- Sr3La21Ir2Rh18S4 (R3m): ML-r2SCAN+rVV10 C$_{44}$ 23.0 GPa
- RaSr3F8 (Pm-3m): ML-hybrid DFT (HSE06) estimated energy gap including spin-orbit interaction 8.35 eV